Estimated by a model fitted to DFT

Formula	Space group	Case	Theory	Result
2H-MoS2	P63/mmc	Be–Co complex (Be_Mo–Co_i)	ML-HSE06	pairing energy (> 0 is attractive) for Be_Mo^{-1} + Co_i^{+1} ⇌ (Be_Mo-Co_i)^{0} 1.07 eV
wurtzite GaN	-	Hf–vacancy complex (Hf_Ga–Vac_Ga)	ML-estimated HSE06	pairing energy (> 0 is attractive) for Hf_Ga^{+1} + Vac_Ga^{-3} ⇌ (Hf_Ga-Vac_Ga)^{-2} 1.88 eV
diamond cubic Si	-	Mn–O complex (Mn_i–O_i)	surrogate HSE06	pairing energy (> 0 is attractive) for Fermi level in the middle of the gap 0.83 eV
zinc blende CdTe	F-43m	Br–Zr complex (Br_Te–Zr_Cd)	ML-HSE06	pairing energy (> 0 is attractive) for Br_Te^{+1} + Zr_Cd^{+2} ⇌ (Br_Te-Zr_Cd)^{+3} -0.6 eV
monoclinic ZrO2	P21/c	P on O's site next to Ti on Zr's site	ML-estimated HSE06	pairing energy (> 0 is attractive) for neutral defects 0.72 eV
4H-SiC	-	Mn on C's site next to interstitial Cr	ML-predicted HSE06	pairing energy (> 0 is attractive) for neutral defects 2.19 eV
ferroelectric orthorhombic HfO2	-	P–Ta complex (P_O–Ta_Hf)	ML-HSE06	pairing energy (> 0 is attractive) for P_O^{+3} + Ta_Hf^{+1} ⇌ (P_O-Ta_Hf)^{+4} -0.04 eV
beta-Ga2O3	-	Hf–Hf complex (Hf_Ga–Hf_Ga)	surrogate HSE06	pairing energy (> 0 is attractive) for Hf_Ga^{+1} + Hf_Ga^{+1} ⇌ (Hf_Ga-Hf_Ga)^{+2} -0.32 eV
wurtzite BeO	-	vacancy–Ni complex (Vac_Be–Ni_i)	ML-predicted HSE06	pairing energy (> 0 is attractive) for Fermi level at the valence band maximum 0.85 eV
InGaZnO4	P2/m	Al–Ba complex (Al_Ga–Ba_Zn), ordered alloy phase	ML-predicted HSE06	pairing energy (> 0 is attractive) for Al_Ga^{0} + Ba_Zn^{+1} ⇌ (Al_Ga-Ba_Zn)^{+1} 0.14 eV
wurtzite ZnO	P63mc	Al–Zn complex (Al_Zn–Zn_i)	surrogate HSE06	pairing energy (> 0 is attractive) for Al_Zn^{+1} + Zn_i^{+2} + 2 e⁻ ⇌ (Al_Zn-Zn_i)^{+1} -0.68 eV
β-Si3N4	P63/m	Zr–Li complex (Zr_Si–Li_i)	ML-predicted HSE06	pairing energy (> 0 is attractive) for Zr_Si^{-1} + Li_i^{-1} ⇌ (Zr_Si-Li_i)^{-2} 0.79 eV